{"compound": "MgHgTe2", "space_group": "I-42d", "system": "La_Hg defect, in the growth that favours it most", "method": "ML-r2SCAN+rVV10 with HSE06 band edges", "remark": "further charges may be stable", "ΔHf (EF = E_VBM + Eg/2) [eV]": 1.38}
{"compound": "Bi2Si2O7", "space_group": "C2/m", "system": "Sn on Bi's site, in the growth that favours it most", "method": "ML-r2SCAN with HSE06 band edges", "remark": "further charges may be stable", "ΔHf (EF = E_VBM + Eg/2) [eV]": 0.53}
{"compound": "Cu2HgGeS4", "space_group": "Pmn21", "system": "interstitial O", "method": "an ML model of the study of a defect (r2SCAN, against HSE06's band edges)", "remark": "further charges may be stable", "ΔHf of the defect at EF = E_VBM + Eg/2 in its most favorable growth limit [eV]": 2.25}
{"compound": "TiO2", "space_group": "Pbca", "system": "Nb_Ti defect", "method": "an ML model of the study of a defect (r2SCAN, against HSE06's band edges)", "remark": "further charges may be stable", "ΔHf of the defect at EF = E_VBM + Eg/2 in its most favorable growth limit [eV]": -0.73}